crystal  symmetry  case  method  remark  result
MgTiO3 (magnesium titanium trioxide)  R-3, No. 148  tantalum atom occupying a titanium lattice site (Ta_{Ti}), in the growth that favours it most  ML-r2SCAN with HSE06 band edges  further charges may be stable  midgap formation energy -1.2 eV
Bi4Ge3O12  I-43d  In on Bi's site, in the growth that favours it most  ML-r2SCAN with HSE06 band edges  further charges may be stable  midgap formation energy 1.1 eV
CaGa2O4 (monocalcium gallate)  P2_1, No. 4  gallium monovacancy (V_{Ga}), in the growth that favours it most  ML-r2SCAN with HSE06 band edges  further charges may be stable  midgap formation energy 4.8 eV
Cu6Zn3Sn3Se4S8  Cm, No. 8  cobalt atom occupying a copper lattice site (Co_{Cu})  an ML model of the study of a defect (r2SCAN, against HSE06's band edges)  further charges may be stable  mid-gap defect formation energy in the most favourable chemical-potential limit 0.4 eV